Approximate values: calculated results with some random noise added.

When a Σ13(134) grain boundary in Cu with S in hole 1 is treated with approximate r²SCAN (Ansatz, relaxing), the mean segregation energy ΔE_seg per point defect is about -0.6 eV.
Note that the approximate HSE06 association energy for neutral pair from neutral constituents (isolated defects minus complex) for a carbon dopant on an oxygen site next to a zirconium dopant on an aluminum site in alpha-Al₂O₃ (R-3c) is 3.62 eV.
For diffusion of the Pd(Ti)-V(Ti) complex in rock-salt TiN, we find the approximate r²SCAN maximum saddle-point energy of jumps in which the solute moves to be about 0.8 eV.
We consider Feᵢ migration in rock-salt MgO (net charge 0, unpaired electrons: 2), for which the approximate r²SCAN three-dimensional migration energy is about 0.20 eV.
Property: transition level ε(+/0) measured down from the CBM; system: a zinc dopant on a gallium site next to a zirconium dopant on a gallium site in beta-Ga₂O₃ (C2/m); approximate HSE06 value: about 3.7 eV.
Using approximate PBE0, we find that the transition level ε(4+/2+) measured from the VBM for a nitrogen dopant on an oxygen site next to a sodium dopant on a zinc site in wurtzite ZnO (P6₃mc) (remark: N_O–Na_Zn(+4) may not be converged) is about 0.9 eV.
The conduction band offset (Sb₂Te₂Se relative to PtSTe) for a Sb₂Te₂Se/PtSTe heterobilayer, according to approximate r²SCAN+rVV10 with HSE06 band edges, is -0.57 eV.
Within approximate r²SCAN, the segregation energy relative to bulk germanium for Mg in place of Ge at the interface of GaAs on Ge(110) (1.46×10¹⁴ per cm²) comes to about -0.37 eV.
For Snᵢ migration in β-Ga₂O₃ (net charge +4) (remark: r2SCAN's barrier changed by +0.36 eV from the smaller supercell to the larger, so it may not be converged in the cell's size; In r2SCAN a form with the displaced host atom further from the guest, or the host further rearranged, lies up to 0.5 eV below the lowest compact form), the migration energy barrier along the [0 0 1] direction at the approximate r²SCAN level of theory is about 0.9 eV.
